Rough figures, taken from calculations and perturbed at random

approximate HSE06 predicts that the 1NN complex of Li occupying one Zn site with a single Sn atom replacing Ga in crystalline InGaZnO4, with Ga and Zn ordered in rows has an association energy for Li_Zn(0) + Sn_Ga(+1) → Li_Zn–Sn_Ga(+1) of 0.58 eV.
approximate HSE06 predicts that a missing Si atom paired with a V_Si vacancy in zinc-blende SiGe (an ordered alloy) (remark: v_Si–v_Si(-2) can rearrange into a lower defect; v_Si–v_Si can rearrange into a lower defect) has a binding energy (positive if they attract) (v_Si(-1) + v_Si(-1) → v_Si–v_Si(-2)) of 0.24 eV.